Q: What does ML-DFT-r2SCAN give for ZrN on Ge(110)?
A: The interface energy is 1.60 J/m².

Q: What does ML-DFT-r2SCAN give for YPt$_{3}$ on CdS(10-10)?
A: The interface energy is 0.16 J/m².

Task: estimate the ML-DFT-r2SCAN result for Mg$_{2}$Au on AlAs(001).
Answer: interface energy 0.60 J/m²

Task: estimate the ML-DFT-r2SCAN result for Hf$_{2}$Ga$_{3}$ on InGaP$_{2}$(001).
Answer: interface energy 0.38 J/m²

Q: What does ML-DFT-r2SCAN give for TiSi$_{2}$ on ZnO(10-10)?
A: The interface energy is -0.30 J/m².

Task: estimate the ML-DFT-r2SCAN result for ScSn$_{2}$ on CdSe(0001).
Answer: interface energy -0.79 J/m²

Task: estimate the ML-DFT-r2SCAN result for MoRh3 on AlGaN2(0001).
Answer: interface energy 1.49 J/m²

Q: What does ML-DFT-r2SCAN give for Ni$_{2}$Ge on InAlAs$_{2}$(110)?
A: The interface energy is 1.01 J/m².

Q: What does ML-DFT-r2SCAN give for Sm on Cd$_{2}$SeTe(110)?
A: The interface energy is -2.86 J/m².

Q: What does ML-DFT-r2SCAN give for Y2C on Ga2AsP(110)?
A: The interface energy is -1.50 J/m².

Task: estimate the ML-DFT-r2SCAN result for ScAl3 on diamond(001).
Answer: interface energy 3.49 J/m²

Q: What does ML-DFT-r2SCAN give for Ni$_{2}$B on AlGaAs$_{2}$(001)?
A: The interface energy is 1.36 J/m².

Task: estimate the ML-DFT-r2SCAN result for TiAl on GaN(10-10).
Answer: interface energy -0.27 J/m²

Q: What does ML-DFT-r2SCAN give for TaNi$_{3}$ on CdSe(10-10)?
A: The interface energy is 1.15 J/m².

Task: estimate the ML-DFT-r2SCAN result for ScPt on AlGaN$_{2}$(000-1).
Answer: interface energy 0.61 J/m²

Q: What does ML-DFT-r2SCAN give for Ru2Si on AlSb(001)?
A: The interface energy is 0.78 J/m².

Q: What does ML-DFT-r2SCAN give for V3Pd on ZnS(001)?
A: The interface energy is 0.66 J/m².

Task: estimate the ML-DFT-r2SCAN result for Ti4P3 on diamond(110).
Answer: interface energy 3.73 J/m²

Task: estimate the ML-DFT-r2SCAN result for Zr$_{2}$Pd on InAlAs$_{2}$(110).
Answer: interface energy -0.09 J/m²

Q: What does ML-DFT-r2SCAN give for V$_{2}$B$_{3}$ on BP(001)?
A: The interface energy is 2.25 J/m².

Task: estimate the ML-DFT-r2SCAN result for YSb on AlGaN$_{2}$(10-10).
Answer: interface energy 0.98 J/m²

Q: What does ML-DFT-r2SCAN give for Nb$_{6}$C$_{5}$ on 4H-SiC(000-1)?
A: The interface energy is 1.49 J/m².

Task: estimate the ML-DFT-r2SCAN result for NiAl on CdTe(001).
Answer: interface energy 1.32 J/m²

Q: What does ML-DFT-r2SCAN give for Bi on AlGaSb2(001)?
A: The interface energy is 0.50 J/m².

Q: What does ML-DFT-r2SCAN give for TaS$_{2}$ on c-BN(001)?
A: The interface energy is 2.87 J/m².

Task: estimate the ML-DFT-r2SCAN result for PdCu$_{3}$ on GaAs(001).
Answer: interface energy 0.78 J/m²

Q: What does ML-DFT-r2SCAN give for Ru$_{2}$Si on Cd$_{2}$SeTe(001)?
A: The interface energy is 1.29 J/m².

Task: estimate the ML-DFT-r2SCAN result for SrGe on CdZnTe$_{2}$(001).
Answer: interface energy -1.00 J/m²

Q: What does ML-DFT-r2SCAN give for ScGa on AlGaN$_{2}$(0001)?
A: The interface energy is -0.14 J/m².

Q: What does ML-DFT-r2SCAN give for RhAs on diamond(111)?
A: The interface energy is 3.58 J/m².